ML-r²SCAN, quasi-harmonic to first order gives CoGa₃ (P6₃/mmc) a mean linear thermal expansion at 300 K by r2SCAN of 15.0 10⁻⁶/K.